ML estimates (not first-principles results):

Calculations on hexagonal Nb$_2$PS (P-6m2) with ML-r²SCAN yield a formation energy per atom of -1.1 eV atom⁻¹.